Note: every value here is a machine-learned estimate of the named method's result; none was calculated or measured. Some random noise has been added.

For the aluminum interstitial at the buried interface of PdGe-covered Si(111) (remark: an idealized interface), the segregation energy (minimum dopant energy over interface sites minus its energy within the semiconductor) expected from surrogate r²SCAN is about -2.1 eV.
For an interstitial titanium atom at the interface of Ni5Ga3 on Si(001) (remark: an idealized interface), surrogate r²SCAN gives the segregation energy as about -1.5 eV.
Checked the surrogate r²SCAN best-site segregation energy (interface minus semiconductor interior) for substitutional indium on the Si site at the buried interface of Re-covered Si(110) (remark: an idealized interface) and got -1.4 eV.
The surrogate r²SCAN value of the dopant segregation energy (best interface site relative to the semiconductor interior, negative if the interface is preferred) for V3Pd (relaxed from COD 1523039) on SiGe(110) with an interstitial hafnium atom at the interface (remark: an idealized interface) is about -3.5 eV.
For the bulk-to-interface transfer energy (dopant energy at the best interface site minus that in the semiconductor) of the zinc interstitial at the ScRu/Ge(001) interface (remark: an idealized interface), surrogate r²SCAN yields about -2.57 eV.
We consider aluminum at an interstitial site in the interfacial region of V3Ge/SiGe(110) (remark: an idealized interface), for which the surrogate r²SCAN best-site segregation energy (interface minus semiconductor interior) is -2.43 eV.
What does surrogate r²SCAN give for the bulk-to-interface transfer energy (dopant energy at the best interface site minus that in the semiconductor) of an interstitial gold atom at the buried interface of Pt (fcc)-covered Ge(110) (remark: an idealized interface)? about -2.3 eV.
The short answer is that the surrogate r²SCAN best-site segregation energy (interface minus semiconductor interior) for antimony occupying one Si site located at the SiGe(110)/La3In (relaxed from COD 1538828) boundary (remark: an idealized interface) is -1.4 eV.
The segregation energy (final minus initial energy as the dopant leaves the semiconductor interior for the best interface site) obtained with surrogate r²SCAN for the LaCu2 (relaxed from COD 1524225)/Si(111) heterointerface hosting aluminum on the Si sublattice (remark: an idealized interface) is about -0.8 eV.
